Output of a DFT surrogate for known or invented materials (not first-principles results):

Formula  Space group  Method  Result
cubic Ca3Fe4As4  I-43m, no. 217  ML-r2SCAN  intensity reflection coefficient at 633 nm 42.9 %
tetragonal La6Ir3Sn  I4/mcm, no. 140  ML-r2SCAN  ωp,max 2.24 eV
tetragonal Tb3Y3Be2Cr2Te14  I-4, no. 82  ML-r²SCAN and HSE06  maximum piezoelectric coupling k² for the thickness mode 0.94 %
tetragonal LaAuZn3  I4mm, no. 107  ML-r2SCAN  average sound speed v_avg 1.63 km s⁻¹